These calculated values have been blurred a little, so none is exact

When a magnesium atom occupying a tin site in rutile SnO2 is calculated with approximate HSE06, the E(0/-1) − E_VBM is 1.87 eV.
We ran approximate HSE06 on Sn occupying one Hf site next to an extra N atom between lattice sites in monoclinic HfO2 and found that its transition level above valence band (+1/0) is 2.59 eV.
We ran approximate HSE06 on Y in place of one Al atom beside C at an O site in sapphire (Al2O3) (remark: the host may rearrange around C_O–Y_Al(+2)) and found that its +3/+2 charge-state transition energy above the VBM is 2.55 eV.
We ran approximate HSE06 on substitutional Al on the Ge sublattice paired with a N atom occupying an O site in rutile GeO2 (P42/mnm) (remark: Al_Ge–N_O(+3) has rearranged away from the named sites) and found that its location of ε(+3/-1) above the valence band edge is 0.56 eV.